Q: What does ML-r²SCAN give for YRh2Bi (space group Cmmm, no. 65)?
A: The density ρ is 10.3 g/cm^3.